# Machine-learning estimates for known or invented materials

When the Rb$_{3}$Cs$_{2}$AtO$_{6}$(20$\bar{3}$) surface (C2/m, monoclinic) is calculated with ML-DFT-r2SCAN, the IP is 3.0 eV. When Li on Zn's site in Zn4Se3S (R3m) (in the growth that favours it most) is calculated with ML-r2SCAN with HSE06 band edges (remark: further charges may be stable), the defect formation energy at mid-gap is -0.2 eV. We ran ML-r2SCAN+rVV10 on D8m W$_{5}$Si$_{3}$(110) on a hexagonal PdTe(10$\bar{1}$1) substrate (remark: this method failed a lab check) and found that its ideal work of separation is 2.8 J/m2. When a GaN channel with an a-Al$_{0.5}$Si$_{0.5}$N$_{1.17}$ dielectric is calculated with ML-r2SCAN with hybrid band edges (remark: a learned potential made the glass; this method failed a lab check), the electron injection barrier is 1.6 eV. When amorphous Si79B18Mo3 oxide is calculated with ML-DFT-r2SCAN (remark: a learned potential made the glass), the ε$_{s}$ is 3.7. When PtAl2 on β-Ga2O3(100) is calculated with ML-DFT-r2SCAN, the interfacial energy σ is -2.4 J/m2. We ran ML-DFT-r2SCAN on largely disordered Sc3Ir on amorphous Al2O3 (remark: a learned potential made the glass) and found that its work of separation W$_{sep}$ without relaxation is 4.3 J/m2. When CrKP$_{2}$O$_{7}$ (P$\bar{6}$2m, hexagonal) is calculated with ML-DFT-HSE06, the estimated E$_{g}$ is 5.0 eV. When C28H36N2O4S2 (P-1) is calculated with ML-r2SCAN+rVV10, the estimated E$_{g}$ is 3.0 eV. We ran ML-r2SCAN+U on a learned potential's paths on V$_\text{O}$ migration in NiFe$_{2}$O$_{4}$ (diiron nickel tetraoxide) (P2$_{1}$/m, monoclinic) (ion charge: -2, path: the easiest) and found that its migration barrier E$_{m}$ is 1.0 eV. We ran ML-DFT-r2SCAN on NbTiTh$_{2}$Sr$_{3}$RbO$_{12}$ (P$\bar{1}$, triclinic) and found that its hole eff. mass is 4 m0. When SiC(110) (F$\bar{4}$3m) on an orthorhombic Cu$_{2}$ZnSiS$_{4}$(010) substrate is calculated with ML-r2SCAN+rVV10 (remark: this method failed a lab check), the ideal work of separation is 1.1 J/m2.